These notes report only estimates from a machine-learned model of what the named methods would give, not calculations or measurements. Some random noise has been added.

For the Ti_i defect at the plane of contact between La2Ni3 (relaxed from COD 1540869) and Si(110) (remark: an idealized interface), we find the surrogate DFT-r2SCAN interfacial segregation energy (energy at the preferred interface site, taking the semiconductor interior as zero) to be -2.0 eV.
Based on surrogate DFT-r2SCAN, the interfacial dopant segregation energy for the O interstitial located at the Si(001)/NbAl3 boundary (remark: an idealized interface) is estimated at -0.41 eV.
Density functional theory with surrogate DFT-r2SCAN puts the segregation energy (minimum dopant energy over interface sites minus its energy within the semiconductor) for an extra vanadium atom between lattice sites at the boundary between Si(001) and a film of YZn (remark: an idealized interface) at -2.4 eV.
Density functional theory with surrogate DFT-r2SCAN puts the interface segregation energy for one Co atom in an interstitial position at the interface of Si(110) with an overlayer of Nb2Se3 (remark: an idealized interface) at about -1.02 eV.
Turning to the Cu_i defect sitting between the RhGe film and the Si(001) surface (remark: an idealized interface), the surrogate DFT-r2SCAN segregation energy (minimum dopant energy over interface sites minus its energy within the semiconductor) amounts to -1.38 eV.
As for Te occupying one Si site at the Si(001) face beneath a layer of a-Ta0.6Si0.4O2.3 (remark: an idealized interface; a learned potential made the glass), the interfacial segregation energy (energy at the preferred interface site, taking the semiconductor interior as zero) with surrogate DFT-r2SCAN comes out at -0.58 eV.
